Approximate values from a learned model (not first-principles results).

We ran ML-r²SCAN+D4 on FeInTeO6 [R3c] and found that its κL (avg., isotopically pure, 300 K, r2SCAN-BTE) is 12.7 W m⁻¹ K⁻¹.

We ran ML-r²SCAN+rVV10 on ZnGa4As4S [Imm2] (temp. 300 K) and found that its lattice thermal conductivity without isotope scattering is 20.8 W m⁻¹ K⁻¹.

When TiPt5O12 [P-1] (at 300 K) is calculated with ML-r²SCAN+U+rVV10, the lattice thermal conductivity without isotope scattering is 39 W m⁻¹ K⁻¹.

When CsSc2TaO6 [R-3] (at 300 K) is calculated with ML-r2SCAN meta-GGA, the lattice thermal conductivity without isotope scattering is 3.9 W m⁻¹ K⁻¹.

When BaLaCuS3 [Cmcm] is calculated with ML-r2SCAN meta-GGA, the κL (avg., isotopically pure, 300 K, r2SCAN-BTE) is 1.70 W m⁻¹ K⁻¹.

We ran ML-r²SCAN+rVV10 on Ba5TeS4 [P63/mmc] and found that its κL (avg., isotopically pure, 300 K, r2SCAN-BTE) is 2.71 W m⁻¹ K⁻¹.

We ran ML-r2SCAN meta-GGA on AgIn5S8 [F-43m] (temp. 300 K) and found that its lattice thermal conductivity without isotope scattering is 2.28 W m⁻¹ K⁻¹.

We ran ML-r2SCAN meta-GGA on MgZn2O4 [Fd-3m] (temp. 300 K) and found that its lattice thermal conductivity without isotope scattering is 11.6 W m⁻¹ K⁻¹.

When HfRhAs [F-43m] (temperature: 300) is calculated with ML-r2SCAN meta-GGA, the κL (avg., isotopically pure, 300 K, r2SCAN-BTE) is 19.2 W m⁻¹ K⁻¹.

We ran ML-r2SCAN meta-GGA on Na5WO4N [Cmc2_1] (temp. 300 K) and found that its lattice thermal conductivity without isotope scattering is 2.63 W m⁻¹ K⁻¹.

When BaAgAuGeSe4 [C2] (temp. 300 K) is calculated with ML-r²SCAN+rVV10, the lattice thermal conductivity without isotope scattering is 0.69 W m⁻¹ K⁻¹.

When MnSnVO6 [P2_1/c] (temp. 300 K) is calculated with ML-r²SCAN+U, the lattice thermal conductivity without isotope scattering is 7.0 W m⁻¹ K⁻¹.

When Ba2Ca2P2O [I4/mmm] is calculated with ML-r²SCAN+rVV10, the κL (avg., isotopically pure, 300 K, r2SCAN-BTE) is 4.2 W m⁻¹ K⁻¹.

We ran ML-r²SCAN+U on Ca2MnCdAs2P2O14 [C2/m] (temp. 300 K) and found that its lattice thermal conductivity without isotope scattering is 1.47 W m⁻¹ K⁻¹.

When Ba2CaUO6 [P2_1/c] is calculated with ML-r2SCAN meta-GGA, the κL (avg., isotopically pure, 300 K, r2SCAN-BTE) is 1.79 W m⁻¹ K⁻¹.

When Li3SbO4 (lithium orthoantimonate) [P2/c] (temp. 300 K) is calculated with ML-r2SCAN meta-GGA, the lattice thermal conductivity without isotope scattering is 4.6 W m⁻¹ K⁻¹.

We ran ML-r2SCAN meta-GGA on Ca3ZnGe3P4S9O11 [Cm] and found that its κL (avg., isotopically pure, 300 K, r2SCAN-BTE) is 0.83 W m⁻¹ K⁻¹.

We ran ML-r2SCAN meta-GGA on TaMnFeGe [F-43m] (at 300 K) and found that its lattice thermal conductivity without isotope scattering is 25.2 W m⁻¹ K⁻¹.

When Ba2Sn3O8 [R-3m] (temp. 300 K) is calculated with ML-r2SCAN meta-GGA, the lattice thermal conductivity without isotope scattering is 8.7 W m⁻¹ K⁻¹.

When K2SrCd2Se4 [C2/m] (temperature: 300) is calculated with ML-r2SCAN meta-GGA, the κL (avg., isotopically pure, 300 K, r2SCAN-BTE) is 0.87 W m⁻¹ K⁻¹.

We ran ML-r²SCAN+U on Cs2AlCrS4O16 [P-3m1] (temp. 300 K) and found that its lattice thermal conductivity without isotope scattering is 1.36 W m⁻¹ K⁻¹.

When Mn2CuGeSe2S2 [P1] is calculated with ML-r²SCAN+rVV10, the κL (avg., isotopically pure, 300 K, r2SCAN-BTE) is 1.99 W m⁻¹ K⁻¹.

We ran ML-r2SCAN meta-GGA on Y3UO6F3 [P63/m] (at 300 K) and found that its lattice thermal conductivity without isotope scattering is 2.38 W m⁻¹ K⁻¹.

We ran ML-r²SCAN+rVV10 on Sr4TlCu7Ge4S16 [Fmm2] (temp. 300 K) and found that its lattice thermal conductivity without isotope scattering is 0.57 W m⁻¹ K⁻¹.